crystal & space group & method & predicted min. direct gap [eV] \\
\hline
Ca₃BCoHf₅Ti₆O₂₈ & P1 & ML-HSE06 hybrid DFT & 3.99 \\